Machine-learning estimates, not calculations

When a complex of lanthanum at the hafnium position and an interstitial vanadium atom in ferroelectric orthorhombic hafnium dioxide is calculated with ML-predicted DFT-HSE06, the E_bind (energy released on pairing) for La_Hf^× + vanadium_i^••• ⇌ (La_Hf–vanadium_i)^••• is 0.38 eV.
When In at a site normally held by Zr paired with substitutional S on the O site at nearest-neighbour distance in monoclinic ZrO2 [P21/c] is calculated with ML-HSE06 (remark: shallow levels aren't counted), the +3/+1 ionization level above the VBM is 1.7 eV.
We ran surrogate HSE06 on Si on the Al site next to a Na atom at an interstitial site in θ-Al2O3 (remark: shallow levels aren't counted) and found that its +2/0 thermodynamic level (from VBM) is 5.27 eV.
When substitutional F on the O sublattice next to Lu at a Ti site in rutile TiO2 is calculated with ML-predicted HSE06, the pair binding energy at total charge 0 is 0.08 eV.
We ran estimated HSE06 on Se on O's site next to Sr on Zr's site in ZrSiO4 [I41/amd] and found that its binding energy (positive if they attract) (Se_O(+2) + Sr_Zr(0) → Se_O–Sr_Zr(+2)) is 2.11 eV.
We ran ML-estimated HSE06 on the Cd_Ge-Fe_Ge complex in rutile GeO2 (remark: shallow levels aren't counted) and found that its E_C − ε(0/-1) is 2.66 eV.
When the H interstitial adjacent to Fe substituting for Mg in rock-salt MgO is calculated with ML-HSE06, the binding energy at E_F = the conduction band's bottom is 0.45 eV.
When the H_i-Mn_i pair in germanium is calculated with ML-predicted HSE06, the binding energy for E_F pinned at the conduction band's bottom is 1.47 eV.
When S on the O site paired with a O vacancy [+2] in litharge-type SnO is calculated with ML-estimated HSE06, the migration energy is 1.56 eV.
When a single S atom replacing O and an extra H atom between lattice sites side by side in bixbyite In2O3 is calculated with surrogate HSE06, the E_B (neutral) is 0.15 eV.
When a nearest-neighbor pair of a lithium interstitial and a boron atom occupying a silicon site in 4H-SiC is calculated with ML-predicted HSE06, the energy gain upon B_Si(-1) + Li_i(+1) → B_Si–Li_i(0) is 1.28 eV.
When Al on In's site next to Zn on In's site in CuAu-I ordered InGaAs2 (an ordered alloy) is calculated with surrogate HSE06, the charge-conserving binding energy for Al_In(0) + Zn_In(-1) → Al_In–Zn_In(-1) is -0.04 eV.